Estimated by a model fitted to DFT

With ML-estimated HSE, we obtain for Li on Hf's site next to Sr on Hf's site in monoclinic HfO2 [P21/c] a complex binding energy (positive if bound) for Li(Hf)^0 + Sr(Hf)^0 → (Li(Hf)–Sr(Hf))^0 of 1.71 eV.
With surrogate HSE, we obtain for the phosphorus–scandium complex (PZr–ScZr) in monoclinic zirconium dioxide [P2_1/c] a complex binding energy (positive if bound) for P(Zr)^2+ + Sc(Zr)^0 → (P(Zr)–Sc(Zr))^2+ of 0.37 eV.
Calculations on the rhenium–titanium complex (ReGa–TiIn) in CuAu-I ordered In0.5Ga0.5As (chemically ordered alloy) with ML-estimated HSE (remark: shallow levels aren't counted) yield a (2+/1+) defect level above the top of the valence band of 0.16 eV.
Calculations on diffusion of interstitial silver in silica (SiO2) [P3_221] (α-quartz, +2 charge state) with ML-predicted r²SCAN yield a migration barrier of 0.18 eV.
Calculations on vacancy-mediated germanium diffusion on the magnesium sublattice in magnesium oxide (MgO) (neutral) with estimated HSE yield a migration barrier of 2.56 eV.
With ML-predicted HSE, we obtain for the phosphorus–vacancy complex (PO–VZr) in ordered Hf0.5Zr0.5O2 [Pc] (chemically ordered alloy) a complex binding energy (positive if bound) for Fermi level at the host's own trapped hole's level of 5.02 eV.
Calculations on the calcium–tin complex (CaGe–SnGe) in germanium (Ge) with ML-predicted HSE (remark: shallow levels aren't counted) yield a (0/2-) defect level above the top of the valence band of 0.46 eV.
With ML-HSE, we obtain for the lutetium–sodium complex (LuB–NaB) in zinc-blende boron nitride (remark: shallow levels aren't counted) a (1-/2-) defect level above the top of the valence band of 2.52 eV.